Output of a DFT surrogate:

Task: estimate the ML-r²SCAN result for Li9Sc2Ge3Pd2 in P4/mmm.
Answer: plasma frequency 3.59 eV

Task: estimate the ML-r²SCAN result for MgHfSn2 in R-3m.
Answer: plasma frequency 5.34 eV

Q: What does ML-r²SCAN give for La3NiAl in Cmcm?
A: The plasma frequency is 2.74 eV.

Task: estimate the ML-r²SCAN result for Sc4Mn7Fe6Si3C2 in Pmm2.
Answer: plasma frequency 1.66 eV

Q: What does ML-r²SCAN give for Zr5Fe3O in P63/mcm?
A: The plasma frequency is 1.96 eV.

Task: estimate the ML-r²SCAN result for Sc2Cu16Zn in R3m.
Answer: plasma frequency 4.37 eV

Task: estimate the ML-r²SCAN result for LaCo7Sn2Ge3 in P4/mmm.
Answer: plasma frequency 2.84 eV

Q: What does ML-r²SCAN give for Sr2Zn3Ag3Pd4 in Cc?
A: The plasma frequency is 4.26 eV.

Task: estimate the ML-r²SCAN result for La5Zr4Sn4 in I4/m.
Answer: plasma frequency 1.68 eV

Task: estimate the ML-r²SCAN result for Y2MgPt4In in P4/mmm.
Answer: plasma frequency 6.02 eV

Q: What does ML-r²SCAN give for Rh3Zn4 in R-3m?
A: The plasma frequency is 5.23 eV.

Task: estimate the ML-r²SCAN result for Zr2TaYSn2 in Cm.
Answer: plasma frequency 2.70 eV

Q: What does ML-r2SCAN, from the Fermi surface give for NiRh5In6 in P2/m?
A: The mean plasma frequency is 4.67 eV.

Task: estimate the ML-r²SCAN result for YZrSi2 in Pmc21.
Answer: plasma frequency 3.27 eV

Q: What does ML-r2SCAN+rVV10 give for Sc2Te in I4/m?
A: The plasma frequency is 1.97 eV.

Q: What does ML-r²SCAN give for TiMn3Ga2 in P4/mmm?
A: The plasma frequency is 4.16 eV.

Task: estimate the ML-r²SCAN result for Ba2Mg9In3 in C2/c.
Answer: plasma frequency 2.80 eV

Task: estimate the ML-r²SCAN result for VCu6Ga5 in Cmmm.
Answer: plasma frequency 3.68 eV

Q: What does ML-r²SCAN give for Ta2Ru5GaB2 in P4/mbm?
A: The plasma frequency is 3.13 eV.

Q: What does ML-r²SCAN give for MgTa2Nb28Co2Rh2 in P4/mmm?
A: The plasma frequency is 4.10 eV.

Task: estimate the ML-r²SCAN result for Sc5Rh4Sn in P4/mmm.
Answer: plasma frequency 3.75 eV

Q: What does ML-r²SCAN give for SrZr7Al11Cu7Si14 in I-4m2?
A: The plasma frequency is 2.68 eV.

Task: estimate the ML-r²SCAN result for YMgPtZn in F-43m.
Answer: plasma frequency 5.94 eV

Task: estimate the ML-r²SCAN result for TaCoNi2 in Amm2.
Answer: plasma frequency 1.97 eV

Q: What does ML-r²SCAN give for ThCo2Sn in Fm-3m?
A: The plasma frequency is 3.47 eV.

Task: estimate the ML-r²SCAN result for SrNi4Sn12 in Im-3.
Answer: plasma frequency 3.46 eV

Task: estimate the ML-r²SCAN result for Ba6RhIn2 in P21/c.
Answer: plasma frequency 1.29 eV

Q: What does ML-r2SCAN+rVV10 give for Ac8PTe4Al3 in R-3m?
A: The plasma frequency is 1.57 eV.

Task: estimate the ML-r²SCAN result for FeVNiAl in P63mc.
Answer: plasma frequency 2.25 eV

Q: What does ML-r²SCAN give for Nb4Cu in R-3m?
A: The plasma frequency is 5.33 eV.

Q: What does ML-r²SCAN give for CaPd2Al20 in Fd-3m?
A: The plasma frequency is 3.68 eV.

Q: What does ML-r²SCAN give for YFeCu2AgPd10 in Cmmm?
A: The plasma frequency is 4.04 eV.